Estimated by a model fitted to DFT

Fd-3m LaNi2(111) on Im-3m Li(110) / surrogate r²SCAN+rVV10 / ideal work of separation (W_sep) 1.18 J/m²
bcc K(110)/tetragonal W₂B(101) stack / surrogate r²SCAN+rVV10 / ideal work of separation (W_sep) 1.18 J/m²
P63/mmc Zr2InN(0001) on Fm-3m Ca(100) / surrogate r²SCAN+rVV10 / ideal work of separation (W_sep) 1.8 J/m²
cubic Ir(110)/rhombohedral Pt₃Te₄(0001) stack / surrogate r²SCAN+rVV10 / ideal work of separation (W_sep) 2.38 J/m²
cubic NiAl(110)/cubic ZnAl₂O₄(110) stack / surrogate r²SCAN+rVV10 (remark: this method failed a lab check: work of separation) / ideal work of separation (W_sep) 1.5 J/m²
F-43m AlAs(110) on P-3m1 BaMg2Bi2(10-11) / surrogate r²SCAN+rVV10 / ideal work of separation (W_sep) 0.57 J/m²
P63/mmc PtSb(10-10) on R3m MoS2(0001) / surrogate r²SCAN+rVV10 (remark: this method failed a lab check: work of separation) / ideal work of separation (W_sep) 0.31 J/m²
monoclinic HfS₃(001)/cubic FeSi(110) stack / surrogate r²SCAN+rVV10 / ideal work of separation (W_sep) 1 J/m²
CsCl-type ThTe(110)/WC-type MoP(10-10) stack / surrogate r²SCAN+rVV10 / ideal work of separation (W_sep) 2.76 J/m²
fcc Al(100)/cubic MgAl₂O₄(110) stack / surrogate r²SCAN+rVV10 (remark: this method failed a lab check: work of separation) / ideal work of separation (W_sep) 1.21 J/m²
cubic TmMg(100)/monoclinic La₂Si₂O₇(011) stack / surrogate r²SCAN+rVV10 (remark: this method failed a lab check: work of separation) / ideal work of separation (W_sep) 1.65 J/m²
Pm-3m NdCd(111) on P-3m1 Hf2N2S(0001) / surrogate r²SCAN+rVV10 (remark: this method failed a lab check: work of separation) / ideal work of separation (W_sep) 1.71 J/m²
tetragonal WSi₂(101)/TiSi2-type RuAl₂(001) stack / surrogate r²SCAN+rVV10 (remark: this method failed a lab check: work of separation) / ideal work of separation (W_sep) 3.23 J/m²
cubic SrTe(100)/cubic GeTe(100) stack / surrogate r²SCAN+rVV10 / ideal work of separation (W_sep) 0.38 J/m²
cubic Mo₃Ge(111)/rhombohedral RbNdO₂(0001) stack / surrogate r²SCAN+rVV10 (remark: this method failed a lab check: work of separation) / ideal work of separation (W_sep) 0.64 J/m²
cubic OsSi(100)/trigonal CdAs₂O₆(10-10) stack / surrogate r²SCAN+rVV10 / ideal work of separation (W_sep) 3.23 J/m²